Estimated by a model fitted to DFT

Calculations on a Ba-for-Hf substitution adjacent to N in an interstitial position in monoclinic HfO2 with ML-predicted DFT-HSE06 (remark: shallow levels aren't counted) yield a (+/3+) level relative to the valence band maximum of 0.85 eV.
Calculations on interstitial Cu next to interstitial Ni in anatase TiO2 in I41/amd with ML-predicted DFT-HSE06 (remark: shallow levels aren't counted) yield a (3+/4+) level relative to the valence band maximum of 1.75 eV.
With surrogate DFT-HSE06, we obtain for a Zr-for-Ga substitution adjacent to an As monovacancy in ZB GaAs (remark: shallow levels aren't counted) a (−/0) level relative to the valence band maximum of 1.08 eV.
Calculations on a F-for-O substitution adjacent to a Sr-for-In substitution in c-In2O3 with estimated DFT-HSE06 (remark: shallow levels aren't counted) yield a (0/+) level relative to the valence band maximum of 0.33 eV.